Surrogate-model predictions

1. monoclinic ordered Hf0.5Zr0.5O2 [Pc, No. 7], Ba_Zr–Ga_Zr complex, alloy with ordered site occupancy: ML-hybrid DFT (HSE06) (remark: shallow levels aren't counted) transition level above valence band (0/-1) 0.92 eV
2. baddeleyite-type hafnium oxide, Ca_Hf–C_i complex: ML-hybrid DFT (HSE06) (remark: shallow levels aren't counted) transition level above valence band (-3/-4) 4.26 eV